# ML estimates for possibly hypothetical materials

With ML-r2SCAN+U+rVV10, we obtain for the (201) face of Cr1 Mg1 O6 Si2 (C2/c) a VBM depth below vacuum of 4.6 eV.

With ML-r²SCAN, we obtain for Al3 F1 O4 (Cmcm) an effective hole mass of 2.0 m0.

Calculations on cobalt on an a-HfO2 substrate, with 7 O/nm² at the interface with ML-r²SCAN (remark: a learned potential made the glass; this method failed a lab check) yield an effective work function (EWF) of 5.3 eV.

With ML-r2SCAN+rVV10, we obtain for the (114) surface of Zn4TeSe2S (P-4m2) a VBM depth below vacuum of 5.8 eV.

Calculations on platinum(110)/monolayer tin monoxide with ML-r2SCAN+rVV10 with HSE06 band edges (remark: this method failed a lab check) yield an E_c − E_F at the interface of 2.2 eV.

With ML-HSE06+D3, we obtain for In1 Sb1 Te1 (Pnma) an E_f of -0.3 eV per atom.

With ML-HSE06, we obtain for the In vacancy in As7 In8 P1 (F-43m) (remark: further charges may be stable) a (0/+) donor level above the valence band of 0.5 eV.

With ML-r²SCAN, we obtain for Sr and Hf on each other's sites in Sr3HfO5 (P4/mbm) (charge: 0) a defect formation energy E_form of a closely spaced antisite pair of 3.0 eV.

With ML-r²SCAN, we obtain for a VIr3/zinc selenide (001) Schottky junction a γ_int of 1.7 J m-2.

With ML-r²SCAN, we obtain for Al1 Y7 (Fm-3m) a plasma frequency of 2.1 eV.

Calculations on a Ta5B6/O-terminated diamond(110) Schottky junction with ML-r²SCAN yield a γ_int of -1.8 J m-2.

With ML-r2SCAN with HSE06 band edges, we obtain for a ScSn2/silicon(111) Schottky junction (remark: this method failed a lab check) an E_c − E_F at the interface of 0.2 eV.

With ML-r2SCAN+rVV10, we obtain for amorphous Ta0.66Ti0.34O2.33 (remark: a learned potential made the glass) a Young modulus of 98 GPa.

With ML-r²SCAN, we obtain for Pt5 Sc4 Zr1 (P4/mmm) a plasma frequency of 6.2 eV.

With ML-r2SCAN+rVV10, we obtain for the cubic MgPd(100)/cubic zinc selenide (100) interface (remark: this method failed a lab check) a work per unit area to separate the interface into two free surfaces of 1.9 J m-2.

With ML-r2SCAN with HSE06's shift, we obtain for amorphous La10Sb5Se48Te37 (remark: a learned potential made the glass; this method failed a lab check) an estimated Tauc bandgap E_g of 0.9 eV.

With ML-r²SCAN, we obtain for Au1 Hf4 Ta5 (P4/mmm) a plasma frequency of 4.8 eV.

Calculations on Sc12AlB3O2 (Amm2) with ML-r²SCAN (remark: without LO-TO splitting) yield a highest Γ-point phonon frequency of 543 cm^-1.

Calculations on amorphous Si81Al11W8 oxide with ML-r2SCAN+rVV10 (remark: a learned potential made the glass) yield a density (d) of 2.6 g/cc.

With ML-r2SCAN+D3, we obtain for amorphous Ge23Si8Se50S19 (remark: a learned potential made the glass) an energy of formation (E_form) of -0.3 eV per atom.

Calculations on the CsCl-type NdZn(111)/cubic titanium carbide (100) interface with ML-r2SCAN+rVV10 (remark: this method failed a lab check) yield a work per unit area to separate the interface into two free surfaces of 2.3 J m-2.

With ML-r2SCAN+rVV10, we obtain for amorphous Sb10Se74Te16 (remark: a learned potential made the glass) a formation energy relative to the pure elements of 0.0 eV per atom.

Calculations on antisite Pu on the U sublattice in Pu2 Se6 Tl2 U1 (C2/m) with ML-r2SCAN with HSE06 band edges (remark: further charges may be stable) yield a (0/+) donor level above the valence band of 0.4 eV.

With ML-r2SCAN+rVV10, we obtain for O5 P1 Sb1 (C2/c) an ε_s of 7.